Machine-learning estimates, not calculations

[estimated HSE] alpha-Al2O3 [R-3c], B on Al's site next to La on Al's site: pair binding energy (energy cost of separating the pair) for (B_Al-La_Al)²⁺ from B_Al⁺ + La_Al⁺ = 0.76 eV
[estimated HSE] 3C-SiC [F-43m], B on C's site next to Bi on Si's site: pair binding energy (energy cost of separating the pair) for neutral pair from neutral constituents = 2.59 eV
[ML-predicted HSE] m-HfO2, complex formed by a Ta dopant on a Hf site and a Te dopant on an O site: pair binding energy (energy cost of separating the pair) for (Ta_Hf-Te_O)⁻ from Ta_Hf⁻ + Te_O⁰ = 0.94 eV
[estimated HSE] wurtzite GaN [P63mc], complex formed by a B dopant on a Ga site and an interstitial C atom: pair binding energy (energy cost of separating the pair) for (B_Ga-C_i)²⁺ from B_Ga⁰ + C_i²⁺ = 2.25 eV
[estimated HSE] diamond cubic Si, complex formed by a substitutional B dopant and a substitutional Ni dopant: pair binding energy (energy cost of separating the pair) for neutral pair from neutral constituents = 0.71 eV
[estimated HSE] 2H-MoS2 [P63/mmc], complex formed by a Mg dopant on a Mo site and a missing Mo atom: pair binding energy (energy cost of separating the pair) for neutral pair from neutral constituents = 2.06 eV
[ML-predicted HSE] α-quartz SiO2 [P3221], Ge on Si's site next to Lu on Si's site: pair binding energy (energy cost of separating the pair) for (Ge_Si-Lu_Si)⁺ from Ge_Si⁰ + Lu_Si⁺ = 0.23 eV
[surrogate HSE] wurtzite AlN [P63mc], complex formed by a Fe dopant on an Al site and a native Al interstitial: pair binding energy (energy cost of separating the pair) for (Fe_Al-Al_i)⁰ from Fe_Al⁻ + Al_i⁺ = 2.1 eV
[ML-HSE] beta-Ga2O3, complex formed by a Cl dopant on an O site and a Nb dopant on a Ga site: pair binding energy (energy cost of separating the pair) for neutral pair from neutral constituents = -0.03 eV
[surrogate HSE] C [Fd-3m], complex formed by a substitutional Hf dopant and an interstitial N atom: pair binding energy (energy cost of separating the pair) for (Hf_C-N_i)²⁺ from Hf_C⁺ + N_i⁺ = 1.5 eV
[surrogate HSE] monoclinic ZrO2 [P21/c], complex formed by a P dopant on a Zr site and a Sc dopant on a Zr site: pair binding energy (energy cost of separating the pair) for Fermi level at the host's own trapped hole's level = 0.2 eV
[surrogate HSE] Ge-I, complex formed by a substitutional Ag dopant and a substitutional Al dopant: pair binding energy (energy cost of separating the pair) for Fermi level at the valence band maximum = 0.6 eV
[ML-estimated HSE] HfZrO4 [Pc], complex formed by a Be dopant on a Hf site and a Sc dopant on a Hf site, atomically ordered alloy: pair binding energy (energy cost of separating the pair) for (Be_Hf-Sc_Hf)³⁻ from Be_Hf²⁻ + Sc_Hf⁻ = -0.16 eV
[ML-estimated HSE] zinc-blende GaAs [F-43m], Ga on As's site next to Lu on Ga's site: pair binding energy (energy cost of separating the pair) for (Ga_As-Lu_Ga)²⁻ from Ga_As²⁻ + Lu_Ga⁰ = -0.03 eV
[ML-estimated HSE] wurtzite ZnO [P63mc], complex formed by a Ga dopant on a Zn site and a native Zn interstitial: pair binding energy (energy cost of separating the pair) for (Ga_Zn-Zn_i)³⁺ from Ga_Zn⁺ + Zn_i²⁺ = -1.06 eV